Neural-network predictions for materials that may not exist

ML-r2SCAN+rVV10 run on Ti5Si4 (001) on top of polar orthorhombic ZrO2 (100) (remark: this method failed a lab check) finished: work of separation = 2.19 J/m²
ML-r2SCAN run on Cu3Be2Ni [P63/mmc] finished: shear modulus = 74 GPa
ML-r2SCAN run on Mo2TiScC4 [R3m] finished: energy of formation = -0.47 eV per atom
ML-r2SCAN+rVV10 with HSE06 band edges run on WSi2 (110) on top of YSF (0001), fit 2 (remark: this method failed a lab check) finished: electron barrier = 0.94 eV
ML-r2SCAN+rVV10 with HSE06 band edges run on ZnCd7Te8 [F-43m], Ru_Zn (remark: further charges may be stable) finished: transition level above valence band (0/-1) = 1.34 eV
ML-r2SCAN run on Sn5Bi2 [C222] finished: plasma frequency = 5.66 eV
ML-r2SCAN+rVV10 run on Mo3V2O14 [P2/m], (012) surface finished: ionization potential = 8.38 eV
an ML model of a dielectric-dependent hybrid + spin-orbit coupling run on β-(AlxGa1−x)2O3 (x = 0.375)/β-(InxGa1−x)2O3 (x = 0.125) heterojunction (substrate: β-In0.25Ga1.75O3(001)) (remark: this method failed a lab check) finished: hole barrier from the first layer into the second = 0.00 eV